Crystal	Theory	Remark	Formation energy [eV/atom]
amorphous Si20Ge16S35Sb29	ML-r2SCAN+rVV10	a learned potential made the glass	-0.2
a-SnZnSiOx (Sn:Zn:Si = 59:30:11)	ML-r2SCAN+rVV10	a learned potential made the glass	-1.8
amorphous Zr49Nb51	ML-DFT-r2SCAN	a learned potential made the glass	0.2
a-Co–Si–B (48 at.% Co, 13 at.% Si and 39 at.% B)	ML-DFT-r2SCAN	a learned potential made the glass	-0.1
a-Si0.264C0.506N0.23:H (13 at.% H, ρ = 1.994 g/cm³)	ML-r2SCAN+rVV10	a learned potential made the glass	0.0
amorphous Zr41Hf37Al22 oxynitride with 31% N	ML-r2SCAN+rVV10	a learned potential made the glass	-2.9
a-Ga–Ge–Se (22 at.% Ga, 28 at.% Ge and 50 at.% Se)	ML-r2SCAN+rVV10	a learned potential made the glass	-0.3
Co–Zr–Fe–Ta metallic glass (35 at.% Co, 34 at.% Zr, 27 at.% Fe and 4 at.% Ta)	ML-DFT-r2SCAN	a learned potential made the glass	0.0
a-Si-Al-Sr-O-N (cation ratio Si:Al:Sr = 85:11:4, N/(N+O) = 0.82)	ML-r2SCAN+rVV10	a learned potential made the glass	-1.4
Fe–Al–Nb–B metallic glass (83 at.% Fe, 6 at.% Al, 5 at.% Nb and 6 at.% B)	ML-DFT-r2SCAN	a learned potential made the glass	0.1
amorphous zirconium tellurium oxide (Te/(Zr+Te) = 0.36)	ML-r2SCAN+rVV10	a learned potential made the glass	-2.7
a-Si0.413C0.429N0.159:H (37 at.% H, ρ = 2.577 g/cm³)	ML-r2SCAN+rVV10	a learned potential made the glass	-0.1
amorphous Ge57Te43	ML-r2SCAN+rVV10	a learned potential made the glass	0.1
a-Ga–Ge–Si–Te (15 at.% Ga, 42 at.% Ge, 18 at.% Si and 25 at.% Te)	ML-r2SCAN+rVV10	a learned potential made the glass	0.1
amorphous La42Zr37Al12Ti9 oxide	ML-r2SCAN+rVV10	a learned potential made the glass	-3.6
a-TaHfOx (Ta:Hf = 69:31)	ML-r2SCAN+rVV10	a learned potential made the glass	-3.2
a-ZrSiYOx (Zr:Si:Y = 44:37:19)	ML-r2SCAN+rVV10	a learned potential made the glass	-3.4
a-Ge–Te–Se (22 at.% Ge, 51 at.% Te and 27 at.% Se)	ML-r2SCAN+rVV10	a learned potential made the glass	0.0
a-SiHfTaOx (Si:Hf:Ta = 45:41:14)	ML-r2SCAN+rVV10	a learned potential made the glass	-3.2
amorphous Al67Fe20La13 oxide	ML-r2SCAN+rVV10	a learned potential made the glass	-3.1
a-In–Sb–Te (14 at.% In, 12 at.% Sb and 74 at.% Te)	ML-r2SCAN+rVV10	a learned potential made the glass	-0.1
a-Sn–Sb–Te (29 at.% Sn, 63 at.% Sb and 8 at.% Te)	ML-r2SCAN+rVV10	a learned potential made the glass	0.1
a-Ge–Sb–Te–Se (50 at.% Ge, 8 at.% Sb, 22 at.% Te and 20 at.% Se)	ML-r2SCAN+rVV10	a learned potential made the glass	0.0
a-Ga–Mg–Te–Se (21 at.% Ga, 19 at.% Mg, 37 at.% Te and 23 at.% Se)	ML-r2SCAN+rVV10	a learned potential made the glass	-0.6
a-AlSiOx (Al:Si = 81:19)	ML-r2SCAN+rVV10	a learned potential made the glass	-3.2
a-SrLiNbZnOx (Sr:Li:Nb:Zn = 55:19:15:11)	ML-r2SCAN+rVV10	a learned potential made the glass	-2.8
amorphous C59Si20B12N9 at 2.866 g/cm³	ML-r2SCAN+rVV10	a learned potential made the glass	0.2
amorphous Ta42B38P20 oxide	ML-r2SCAN+rVV10	a learned potential made the glass	-2.7
a-SnNbOx (Sn:Nb = 82:18)	ML-r2SCAN+rVV10	a learned potential made the glass	-1.9
a-InScMgOx (In:Sc:Mg = 57:33:10)	ML-r2SCAN+rVV10	a learned potential made the glass	-2.5
a-Ta–Si–As–S (39 at.% Ta, 11 at.% Si, 32 at.% As and 18 at.% S)	ML-r2SCAN+rVV10	a learned potential made the glass	-0.5
a-SiBYOx (Si:B:Y = 55:34:11)	ML-r2SCAN+rVV10	a learned potential made the glass	-2.9